Read every value below as a machine-learned estimate of what the stated method would give, not as a calculation or measurement. Some random noise has been added.

In this work, the interfacial work of separation (both surfaces relaxed, impurity retained by the one that binds it more strongly) for YB2(10-11) coated with NiAl(110), with 6.3 atoms of Cl per square nanometre at the boundary (remark: this method has passed no lab check, and failed one on pairs that react) at the ML-r2SCAN+rVV10 level is 0.4 J m⁻².
ML-r2SCAN+rVV10 work of separation (relaxed, with the impurity staying on whichever surface gives the lower energy) for Al(001) bonded to SrVO3(110) with N at an areal density of 12.1 nm^-2 in between (remark: this method has passed no lab check, and failed one on pairs that react): 2.1 J m⁻².
Here the segregation energy (dopant energy at the best interface site minus that inside the semiconductor) for S on the Ge sublattice where GdSi meets Ge(110) (remark: an idealized interface) is given by ML-r²SCAN as -5.3 eV.
Estimated interstitial trapping energy (energy before capture minus energy after, neutral charge states throughout) for a single Na interstitial attached to a complex of one vacancy and four Ga on adjoining lattice sites in elemental silicon (ML-HSE06): about 2.06 eV.
In ML-HSE06, the total cluster binding energy associated with a vacant site bordered by three P and one N in substitutional positions in diamond-cubic germanium (remark: all defects neutral) is 6.1 eV.
The ML-HSE06 functional places the binding energy of the complex for neutral pair from neutral constituents (positive means attraction) for the Zn_i–V_Si complex in zincblende SiGe (an ordered alloy) at 4.0 eV.
The ML-r²SCAN result for the segregation energy (energy change on moving the dopant from inside the semiconductor to its most stable interface site) of the CaGe/Si(110) heterointerface hosting interstitial O (remark: an idealized interface) is -2.66 eV.
With the ML-HSE06 functional, the vacancy-dopant cluster binding energy (amount by which the neutral cluster lies below all its isolated neutral parts) for a cluster of two Sn substituted next to a vacancy in elemental silicon-I works out to about 1.72 eV.
ML-r²SCAN | substitutional C at the TiPt3 (relaxed from COD 1539263)/Si(001) interface (remark: an idealized interface) | segregation energy (final minus initial energy as the dopant leaves the semiconductor interior for the best interface site) | -0.30 eV
The segregation energy per dopant atom for interstitial C placed at the amorphous Lu2O3-on-Ge(001) interface (remark: an idealized interface; a learned potential made the glass), according to ML-r²SCAN, is -1.2 eV.
Entry for a film of Ga(010) on rutile-type TiO2(110) with 2.6e14 atoms/cm² of Cl at the interface (remark: this method failed a lab check: a work of adhesion's change between two substrates): ML-r2SCAN+rVV10 relaxed work of separation = 0.75 J m⁻².
For a system consisting of interstitial Au next to interstitial C in cubic BAs (F-43m), the ML-HSE06 binding energy (positive if they attract) (between neutral defects) is 1.3 eV.
The ML-HSE06 functional places the Eb (neutral pair from neutral constituents, > 0 is attractive) for a vacancy of Si next to Bi on Ge's site in zinc-blende SiGe (F-43m, an ordered alloy) at 1.8 eV.
The predicted binding energy (positive if they attract) (between neutral defects) for the (Fe_i + V_Cu) complex in Cu2O (Pn-3m, #224), using ML-HSE06, is 3.3 eV.
